Fm-3m Au(111) grown on P63/mmc Li3P(0001); ML-r2SCAN+rVV10 (remark: this method failed a lab check); work of separation: 1.19 J m-2
Ag2SeSN2O10 (R-3), (10-11) facet, from the bulk band edges; ML-HSE06 hybrid DFT; ionization energy: 7.57 eV
Pm-3m Ni3Si(100) on 4H SiC(10-10); ML-r2SCAN+rVV10 with HSE06 band edges (remark: this method failed a lab check); Ec − EF at the interface: 1.80 eV
Zr4GeCu7 (I212121), copper vacancy migration, path: the easiest; ML-r2SCAN on a learned potential's paths; migration barrier Em: 0.67 eV
Sr5YMg3As3P8 (P63/mmc); ML-r2SCAN+rVV10; estimated E_gap: 0.36 eV
amorphous Ta76Cu24; ML-r2SCAN meta-GGA (remark: a learned potential made the glass; the modulus is about 15% above a fully relaxed glass's); E-modulus: 132 GPa
CdTcO3 (R-3), (11-20) surface; ML-r2SCAN meta-GGA; ionization energy: 5.22 eV
amorphous B87Nb7Ga6 oxide; ML-r2SCAN+rVV10 (remark: a learned potential made the glass); mass density: 2.30 g/cc
amorphous Si59Y34Sc7 oxide; an ML model of a learned potential; mass density: 3.39 g/cc
Al10Zn7Y4 (Cmcm), (010) facet; ML-r2SCAN meta-GGA; vacuum work function: 4.13 eV
LaScO3/KTaO3 heterostructure, strained to SrTiO3 (001); an ML model of a dielectric-dependent hybrid + SOC (remark: this method failed a lab check); Ec(KTaO3) - Ec(LaScO3): -2.68 eV
YCa16Si7O31F (R3m); ML-r2SCAN0; estimated E_gap: 7.29 eV